Learned estimates of DFT results for known or invented materials

[ML-r2SCAN meta-GGA] Hf₆OS in R3̄: D_calc = 13 g/cm³